orthorhombic PbHf<sub>3</sub>O<sub>8</sub> (Immm), at T = 300 K by ML-r²SCAN → lattice thermal conductivity in 100 nm grains 7 W/(m K)
orthorhombic Bi<sub>2</sub>OTe<sub>2</sub> (Cmc2<sub>1</sub>), at T = 300 K by ML-r²SCAN → lattice thermal conductivity in 100 nm grains 0.8 W/(m K)
trigonal ordered Ba<sub>0.2</sub>Sr<sub>0.8</sub>O (P-3m1), at T = 300 K by ML-r2SCAN+rVV10 → lattice thermal conductivity in 100 nm grains 3.0 W/(m K)
triclinic Sr<sub>6</sub>LuNp<sub>2</sub>SnC<sub>2</sub>O<sub>18</sub> (P-1), at T = 300 K by ML-r²SCAN → lattice thermal conductivity in 100 nm grains 1.5 W/(m K)
cubic Li<sub>6</sub>MnBr<sub>8</sub> (Fm-3m), at T = 300 K by ML-r2SCAN+U+rVV10 → lattice thermal conductivity in 100 nm grains 1.0 W/(m K)
Cu2ZnCTeSe3 (P-1), at 300 K by ML-r²SCAN → lattice thermal conductivity in 100 nm grains 1.1 W/(m K)
orthorhombic ZnBe<sub>3</sub>Te<sub>4</sub> (Amm2), at T = 300 K by ML-r2SCAN+rVV10 → lattice thermal conductivity in 100 nm grains 9 W/(m K)
Sn(NO3)4 (P21/c), at 300 K by ML-r²SCAN → lattice thermal conductivity in 100 nm grains 0.8 W/(m K)
rhombohedral Y<sub>2</sub>BiBr<sub>9</sub> (R-3c), at T = 300 K by ML-r²SCAN → lattice thermal conductivity in 100 nm grains 0.42 W/(m K)
orthorhombic CaY<sub>2</sub>O<sub>4</sub> (Pnma), at T = 300 K by ML-r²SCAN → lattice thermal conductivity in 100 nm grains 2.5 W/(m K)
rhombohedral Lu<sub>6</sub>SeO<sub>12</sub> (R-3), at T = 300 K by ML-r²SCAN → lattice thermal conductivity in 100 nm grains 3.4 W/(m K)
orthorhombic CuSbTeS (Pnma), at T = 300 K by ML-r2SCAN+rVV10 → lattice thermal conductivity in 100 nm grains 1.0 W/(m K)
rhombohedral Ba<sub>2</sub>YAsO<sub>6</sub> (R-3), at T = 300 K by ML-r²SCAN → lattice thermal conductivity in 100 nm grains 3.4 W/(m K)
trigonal ordered Rb<sub>0.5</sub>K<sub>0.5</sub>MgP (P-3m1), at T = 300 K by ML-r2SCAN+rVV10 → lattice thermal conductivity in 100 nm grains 2.6 W/(m K)
monoclinic Bi<sub>2</sub>OSe<sub>2</sub> (C2/m), at T = 300 K by ML-r2SCAN+rVV10 → lattice thermal conductivity in 100 nm grains 1.4 W/(m K)
monoclinic silver tetrachloroaurate (P2<sub>1</sub>/c), at T = 300 K by ML-r2SCAN+rVV10 → lattice thermal conductivity in 100 nm grains 0.5 W/(m K)
cubic Li<sub>4</sub>Al<sub>3</sub>Si<sub>3</sub>O<sub>12</sub>Br (P-43n), at T = 300 K by ML-r²SCAN → lattice thermal conductivity in 100 nm grains 3.6 W/(m K)
monoclinic TeAsO<sub>2</sub>F<sub>5</sub> (P2/m), at T = 300 K by ML-r2SCAN+rVV10 → lattice thermal conductivity in 100 nm grains 0.9 W/(m K)
tetragonal rubidium tetrachloroplatinate (P4/mmm), at T = 300 K by ML-r2SCAN+rVV10 → lattice thermal conductivity in 100 nm grains 0.7 W/(m K)
K3Pr(ZrO3)3 (C2/c), at 300 K by ML-r²SCAN → lattice thermal conductivity in 100 nm grains 2.0 W/(m K)
orthorhombic CaFeTi<sub>2</sub>O<sub>6</sub> (Fmm2), at T = 300 K by ML-r2SCAN+U → lattice thermal conductivity in 100 nm grains 3.3 W/(m K)
tetragonal Ag<sub>2</sub>AuAsS<sub>4</sub> (I-4), at T = 300 K by ML-r²SCAN → lattice thermal conductivity in 100 nm grains 0.38 W/(m K)
Na3LaPr2BiO9 (P2), at 300 K by ML-r²SCAN → lattice thermal conductivity in 100 nm grains 1.4 W/(m K)
hexagonal Fr<sub>6</sub>MnTe<sub>4</sub> (P6<sub>3</sub>mc), at T = 300 K by ML-r2SCAN+rVV10 → lattice thermal conductivity in 100 nm grains 0.33 W/(m K)